Surrogate-model predictions

Crystal; System; Theory; Remark; Trap level Et − Ev (0/−) [eV]
m-hafnium(IV) oxide; B-for-Hf substitution complexed with a Na-for-Hf substitution (B_Hf–Na_Hf); estimated hybrid DFT (HSE06); shallow levels aren't counted; 0.96